These calculated values have been blurred a little, so none is exact.

Density functional theory with approximate dielectric-dependent hybrid+SOC puts the valence band lineup (Ba0.5Pb0.5SnO3 measured from PbZrO3) for the BaxPb1−xSnO3 (x = 0.5)/lead zirconate heterojunction (substrate: PbZrO3(001)) at about -0.83 eV.
For the C–vacancy complex (CSi–VSi) in 4H-SiC (remark: C_Si–v_Si can rearrange into a lower defect), we find the approximate HSE (2−/−) defect level above the top of the valence band to be 2.24 eV.
As for the N–Y complex (NO–YZr) in monoclinic ZrO2 (P2_1/c, no. 14), the minimum computed energy of the pair at 3.88 Å relative to the pair at its shortest separation (total charge -2) with approximate r²SCAN comes out at about -0.41 eV.
Approximate r2SCAN+rVV10 with HSE06 band edges predicts the conduction band lineup (Mo0.75W0.25Se2 measured from MoTe2) for Mo0.75W0.25Se2 on MoTe2 to be about -0.31 eV.
Q: What is the approximate PBE0 metastable acceptor ionization energy (−/0) for the vacancy–H complex (V_O–H_i) in α-quartz SiO2 (P3_221, no. 154)? A: about 5.5 eV.
The impurity segregation energy (interface minus bulk GaP) obtained with approximate r²SCAN for interstitial F at the GaP/Si(001) interface (0.84×10¹⁴/cm²) is -0.2 eV.
As for the P–vacancy complex (PSe–VSe) in 2H-WSe2 (P6_3/mmc, no. 194), the pairing energy (neutral pair from neutral constituents, isolated defects minus complex) with approximate HSE comes out at 0.81 eV.
In approximate r²SCAN, the (2−/0) defect level above the top of the valence band associated with an oxygen divacancy (VO–VO) in rutile GeO2 (remark: at or just beyond a band edge in HSE06) is about 3.43 eV.
The energy on the substitutional site in the interior of Ge relative to the main interface site obtained with approximate r²SCAN for substitutional C on Ge or Si sites at the Ge/Si(110) interface (1.59×10¹⁴/cm²) is 0.24 eV.
The approximate r²SCAN functional places the segregation energy at the most favourable site for Os-doped Cu at 550 K at -0.20 eV.
Evaluating the 3D migration barrier for Sb migration by the interstitial mechanism in Y3Al5O12 (Ia-3d, garnet, charge +5) (remark: In r2SCAN a form with the displaced host atom further from the guest, or the host further rearranged, lies up to 0.6 eV below the lowest compact form) with approximate HSE gives about 2.18 eV.
With exchange and correlation described by approximate r2SCAN+rVV10 with HSE06 band edges, the conduction band lineup (GeSb2Te4 measured from SrMg2Sb2) for a GST124 (0001)/SrMg2Sb2 (0001) stack is about -1.94 eV.
The short answer is that the approximate r²SCAN E_b (solute–vacancy, positive = attractive) for Re migration by the vacancy mechanism in Pt (Fm-3m, fcc, on Pt's site, paired with a vacancy of Pt) is 0.10 eV.
